compound  space group  functional  valence-band spin splitting [meV]
strontium vanadate fluorapatite (Sr5V3O12F)  -  ML-r²SCAN + SOC  0.00
trigonal Ca4Y4Cu4Te9S3  P3  ML-r²SCAN + SOC  0.06
AgInMo2S8  P4/nbm  ML-r²SCAN + SOC  0.00
monoclinic P10H8O2  P21  ML-r²SCAN + SOC  0.03
triclinic LiCa2YSe4  P-1  ML-r²SCAN + SOC  0.00
monoclinic C4H12Cl3LiAs2  C2/c  ML-r²SCAN + SOC  0.00
rhombohedral KCdCl3  R-3  ML-r²SCAN + SOC  0.00
YAgTeS  Cmm2  ML-r²SCAN + SOC  0.26
monoclinic Ca2As2O7  P21  ML-r²SCAN + SOC  0.04
triclinic C15H17N3O3Se  P-1  ML-r²SCAN + SOC  0.00
trigonal In4W2CON6  P31  ML-r²SCAN + SOC  6.91
orthorhombic Sr6Ta2As3P3O2  Pnma  ML-r²SCAN + SOC  0.00